Task: estimate the ML-r2SCAN with HSE06 band edges result for NiAs$_2$ deposited on AlN(000-1) (remark: this method failed a lab check).
Answer: n-type Schottky barrier 3.04 eV

Task: estimate the ML-r²SCAN result for the Mg$_4$ZrN$_4$ (001) surface (space group #2).
Answer: surface energy γ 1.44 J m⁻²

Q: What does ML-r²SCAN give for Mn$_2$Ga$_2$GeSe$_6$ (space group #62) (at T = 300 K)?
A: The κ$_{lat}$ without phonon-isotope scattering is 1.40 W m⁻¹ K⁻¹.

Task: estimate the ML-r2SCAN+rVV10 with HSE06 band edges result for the Pt$_3$Sn(111)–Bi$_2$Te$_3$ monolayer interface (remark: this method failed a lab check).
Answer: n-type Schottky barrier -0.49 eV

Q: What does ML-r²SCAN give for a-Si-Mg-O-N (cation ratio Si:Mg = 81:19, N/(N+O) = 0.05) (remark: a learned potential made the glass)?
A: The ε$_s$ is 5.09.

Task: estimate the ML-r²SCAN result for La$_3$Pr$_3$Cu$_5$Ni$_{21}$ (space group #1).
Answer: bulk modulus B 132 GPa

Task: estimate the ML-r²SCAN result for K2HPO4 (space group P-1).
Answer: G-modulus 17.5 GPa

Task: estimate the ML-r²SCAN result for the (001) surface of Na5CeO5 (space group C2/m).
Answer: surface energy γ 0.38 J m⁻²

Task: estimate the ML-PBEsol result for Ni$_3$CuGe$_2$ (space group #191).
Answer: G-modulus 67 GPa

Q: What does ML-r²SCAN give for NaRhF5 (space group C2/c) (temperature: 300)?
A: The r2SCAN-BTE orientationally averaged lattice thermal conductivity at 300 K in the isotopically pure limit is 1.34 W m⁻¹ K⁻¹.

Q: What does ML-r²SCAN give for Pt$_3$Ga deposited on InP(110)?
A: The interface energy is 0.20 J m⁻².

Task: estimate the ML-HSE06 result for the Na$_3$P (10-10) surface (space group #194) (from the bulk band edges).
Answer: ionization potential 2.88 eV

Q: What does ML-r²SCAN give for the AgNpO$_3$ (0001) surface (space group #148)?
A: The ionization potential is 5.02 eV.

Task: estimate the ML-r2SCAN with HSE06 band edges result for N on O's site in Ba2InNbO6 (space group Fm-3m) (in the growth that favours it most) (remark: further charges may be stable).
Answer: ΔH$_f$ (E$_F$ = E$_{VBM}$ + E$_g$/2) 1.93 eV

Q: What does ML-r²SCAN give for Ir2ZrIn (space group Fm-3m)?
A: The G-modulus is 57 GPa.

Task: estimate the ML-r²SCAN result for a neutral O vacancy in La2O2(SO4) (space group C2/c) (O-rich).
Answer: ΔE$_f$ 3.63 eV

Task: estimate the ML-r²SCAN result for the Eu$_4$Cu$_3$O$_4$TeSe$_2$S$_2$ (001) surface (space group #119).
Answer: surface energy γ 0.61 J m⁻²

Q: What does ML-r2SCAN with HSE06 band edges give for Zn on the Al site in AlVO$_4$ (space group #141) (at the chemical potential limit most favorable to the defect) (remark: further charges may be stable)?
A: The ΔH$_f$ (E$_F$ = E$_{VBM}$ + E$_g$/2) is 1.26 eV.

Task: estimate the ML-HSE06 result for CrYF$_2$ (space group #166).
Answer: predicted band-gap energy 0.00 eV

Q: What does ML-r²SCAN give for a neutral F vacancy in SbP2O6F (space group C2/c) (F-rich)?
A: The ΔE$_f$ is 4.97 eV.

Task: estimate the ML-r2SCAN+U+rVV10 result for the (110) surface of Tl2VO3 (space group Cmc21).
Answer: ionization potential 4.19 eV

Task: estimate the ML-HSE06 result for Be$_2$B$_2$O$_5$ (space group #8).
Answer: predicted band-gap energy 8.93 eV

Q: What does ML-HSE06+SOC give for a GaAs/Al$_{0.125}$Ga$_{0.875}$As$_{0.8125}$P$_{0.1875}$ heterostructure (substrate: InP(001)) (remark: this method failed a lab check)?
A: The hole barrier from GaAs into Al$_{0.125}$Ga$_{0.875}$As$_{0.8125}$P$_{0.1875}$ is 0.10 eV.

Q: What does ML-r²SCAN give for an isolated Sn solute atom in Hf (space group #194)?
A: The enthalpy of solution from the pure element is -0.83 eV.